Compound	Space group	Method	Pugh's ductility index (B/G)
Zr6RhIn	R-3	ML-DFT (r2SCAN)	2.7
MnTaB	P-62m	ML-DFT (r2SCAN)	1.4
C22H12GeO8	P-1	ML-r²SCAN+rVV10	2.2
AlAuNbTi	P1	ML-DFT (r2SCAN)	3.1
Sn4Ni9CoMn3Ca2	P3m1	ML-DFT (r2SCAN)	2.4
Cu2CoGa6CdTe19	I-42m	ML-r²SCAN+rVV10	2.2
Fe4RhTi5	P4/mmm	ML-DFT (r2SCAN)	1.7
Au3Co7FeAl6Hf3	P-62m	ML-DFT (r2SCAN)	2.2